{"formula": "Ti5Os8Sn3", "sg": "Pm-3m, no. 221", "xc": "ML-DD-RSH-CAM with spin-orbit coupling", "predicted band gap Eg [eV]": 0.4}
{"formula": "CsCdInS3", "sg": "Pbcn, no. 60", "xc": "ML-HSE06", "predicted band gap Eg [eV]": 3.0}